Estimates, from a fitted model

Columns: ML-estimated band-gap energy [eV]; ML-estimated Debye temperature [kelvin]
Al(IO₃)₃ [P6₃], 4.22 283
WS₀.₈Se₁.₂, 1.80 239
Cs₂Fe₃S₄ (cesium iron sulfide), 0.97 207
Ca4MgBi4H6C2O18, 3.49 324
CsAsCu, 1.04 179
Li₂PtSe₂ (lithium platinum selenide), 1.27 208
Sr2TeO5, 4.03 422
Cs₄C₀.₆Sn₂.₄PbI₁₂, 1.24 109
InGaNi₂O₅ (indium gallium nickel oxide), 2.83 479
Bi₃Se₂N₀.₆Br₀.₄O₁₁, 3.50 231
Mo₀.₃As₂S₂.₇O₁₂ [P2₁/c], 2.71 310
BaSbI₀.₈Cl₀.₂O₂, 3.21 188
K₂V₄Pd₃O₁₄ (potassium vanadium palladium oxide), 1.41 297
Ga₁.₈Cu₀.₁Se₂.₉ (gallium copper selenide), 1.97 241
La₂Pt₂S₇ (lanthanum platinum sulfide), 1.25 270
LiIn(SO₃)₂ [Pnma], 4.91 309
Na₀.₂₅Li₀.₇₅BeSb (sodium lithium beryllium antimonide), 1.11 327
Rb₂SnI₅.₁₄Cl₀.₈₆, 1.42 105
CsZn₄Ga₅Te₁₂ (cesium zinc gallium telluride), 1.72 184
Te₀.₉₉Se₀.₀₁, 0.35 152
Sb₂Te₃ClO₉, 3.64 251
Mn₀.₉₅P₀.₀₅O₂, 1.26 602
Tb₂Re₂O₇ (terbium rhenium oxide), 0.93 443
K₆Ta₁.₂Nb₂.₈S₂₅ (potassium tantalum niobium sulfide), 1.96 213
Mg₀.₈Mn₀.₂TaO₄ (magnesium manganese tantalum oxide), 2.97 493
Ba0.98La0.02SnO3, 3.40 515
NaDy2I7, 3.58 113
Cs₂ZnSi₃S₈, 4.23 217
S₂TlV, 0.72 217
Rb₃Cu₇.₈₄Tl₀.₁₆Se₆ (rubidium copper thallium selenide), 1.14 184
Mg0.1Ca0.9S, 4.41 437
Y₃AgCdS₆ (yttrium silver cadmium sulfide), 2.36 257